Estimated by a model fitted to DFT

ML-HSE06 run on HfO2 (space group Pca21), complex of Li on the Hf site and a Sr atom occupying a Hf site (remark: shallow levels aren't counted) finished: transition level for -2/-3 relative to the VBM = 1.69 eV
ML-predicted HSE06 run on 4H-SiC, C_i defect next to the Ag-on-Si substitution (remark: shallow levels aren't counted) finished: +1/0 charge-state transition energy above the VBM = 0.83 eV
ML-HSE06 run on bixbyite In2O3, In vacancy beside Be in place of one In atom (remark: shallow levels aren't counted) finished: transition level above valence band (+1/0) = 1.1 eV
ML-HSE06 run on bixbyite Y2O3, Ba on Y's site next to interstitial Fe (remark: shallow levels aren't counted) finished: +1/0 ionization level above the VBM = 2.46 eV
surrogate HSE06 run on wurtzite ZnO, complex of Zr on the Zn site and a Cu interstitial (remark: shallow levels aren't counted) finished: transition level above valence band (+3/+1) = 2.33 eV
estimated HSE06 run on diamond cubic Si (space group Fd-3m), nearest-neighbor pair of an extra, interstitial Li atom and Sb in place of one Si atom (remark: shallow levels aren't counted) finished: transition level above valence band (+2/0) = 0.99 eV
ML-predicted HSE06 run on wurtzite AlN (space group P63mc), Sr-on-Al substitution as a nearest neighbour of S substituting for N (remark: shallow levels aren't counted) finished: E(+2/+1) − E_VBM = 0.4 eV
estimated HSE06 run on monoclinic ZrO2, F_O substitution beside substitutional Ba on the Zr sublattice (remark: shallow levels aren't counted) finished: +2/+1 level relative to the VBM = 0.51 eV
estimated HSE06 run on hexagonal La2O3 (space group P-3m1), 1NN complex of one Ta atom in place of a host La atom with Hf on the La sublattice (remark: shallow levels aren't counted) finished: thermodynamic charge transition level (-1/-2) from the valence band = 5.07 eV
ML-estimated HSE06 run on C (space group Fd-3m), one Te atom in place of a host C atom as a nearest neighbour of an extra H atom between lattice sites (remark: shallow levels aren't counted) finished: (+1/0) level measured from the valence band maximum = 4.4 eV
surrogate HSE06 run on α-Al2O3, nearest-neighbour pair of an empty Al lattice site and one P atom in place of a host O atom (remark: shallow levels aren't counted) finished: ε(-1/-2) referenced to the valence band edge = 3.49 eV
ML-predicted HSE06 run on c-BN, substitutional La on the B site and Mn at an interstitial site side by side (remark: shallow levels aren't counted) finished: +1/0 charge-state transition energy above the VBM = 4.22 eV
ML-predicted HSE06 run on wurtzite GaN, 1NN complex of Mn substituting for Ga with the Fe_Ga substitutional defect (remark: shallow levels aren't counted) finished: transition level above valence band (0/-1) = 1.59 eV
ML-estimated HSE06 run on fluorite CeO2, Sr_Ce-Y_Ce complex (remark: shallow levels aren't counted) finished: thermodynamic charge transition level (0/-1) from the valence band = 0.85 eV
ML-estimated HSE06 run on zinc-blende GaAs (space group F-43m), complex of F at an As site and an In_Ga substitution (remark: shallow levels aren't counted) finished: 0/-2 level, VBM-referenced = 1.29 eV
estimated HSE06 run on low quartz (SiO2), Cu_Si-K_i complex (remark: shallow levels aren't counted) finished: -1/-2 level, VBM-referenced = 4.59 eV
ML-estimated HSE06 run on HfZrO4 (space group Pc), Ta_Hf-Li_i pair, an ordered alloy (remark: shallow levels aren't counted) finished: +1/0 thermodynamic level (from VBM) = 4.77 eV
estimated HSE06 run on β-Ga2O3 (space group C2/m), Al on Ga's site next to As on O's site (remark: shallow levels aren't counted) finished: thermodynamic +1/0 level above the valence band = 2.44 eV
ML-HSE06 run on β-Si3N4, interstitial O atom in the first coordination shell of K on the Si sublattice (remark: shallow levels aren't counted) finished: position of the -3/-4 level above the VBM = 4.01 eV
estimated HSE06 run on 2H-WSe2 (space group P63/mmc), niobium at a tungsten site next to a Si_W substitution (remark: shallow levels aren't counted) finished: -2/-3 ionization level above the VBM = 1.24 eV
ML-predicted HSE06 run on zinc-blende CdTe (space group F-43m), S on Te's site next to interstitial Fe (remark: shallow levels aren't counted) finished: transition level above valence band (+2/+1) = 0.39 eV
ML-HSE06 run on rhombohedral LaAlO3 (space group R-3c), single Be atom replacing Al adjacent to the Mg_La substitutional defect (remark: shallow levels aren't counted) finished: -1/-2 level relative to the VBM = 0.99 eV